SiC3H9I (space group P21/m)
functional: ML-r2SCAN+rVV10
electron effective mass: 0.70 m_e

magnesium scandium nitride Mg3ScN3 (space group P-31m), (2-1-12) face
functional: an ML model of the study of adsorption in HSE06 (starting from r2SCAN's structures)
HSE06 adsorption energy of H: -0.59 eV

potassium thallium selenide KTlSe3 (space group P21/c)
functional: ML-DFT-r2SCAN
estimated band gap E_g: 1.11 eV

Ge5Si11 (space group Cm), Si and Ge on each other's sites, charge: 0
functional: ML-DFT-r2SCAN
formation energy of a close antisite pair: 0.01 eV

intermetallic MgCu2Au4 (space group I4/mmm)
functional: ML-DFT-r2SCAN
Drude plasma frequency: 6.41 eV

intermetallic ScZnGa2 (space group P4/mmm), (112) face
functional: ML-DFT-r2SCAN
vacuum work function: 3.98 eV

ordered BaZr0.75Ti0.25O3 (space group P21)
functional: ML-DFT-r2SCAN
bulk modulus K: 149 GPa

Cu(111)/monolayer PbI2
functional: ML-r2SCAN+rVV10
unrelaxed work of separation W_sep: 0.42 J/m2

Ca3Y6MnGe13O40 (space group Pnnn), at 300 K
functional: ML-DFT-r2SCAN
lattice contribution to thermal conductivity in the isotopically pure limit: 5.8 W/m·K

amorphous As52Ga5Te30Se13
functional: ML-r2SCAN+D3
remark: a learned potential made the glass
estimated E_g (without band tails): 1.17 eV

platinum aluminum germanide PtAlGe (space group F-43m)
functional: ML-DFT-r2SCAN
electrical resistivity at 300 K: 11.8 μΩ·cm

amorphous SiO2/HfO2 gate stack with 75% Cs–25% Ta oxide dipole layer
functional: ML-DFT-r2SCAN
remark: a learned potential made the glass; this method failed a lab check; the HfO2 is largely crystalline
ΔVt: -1.679 V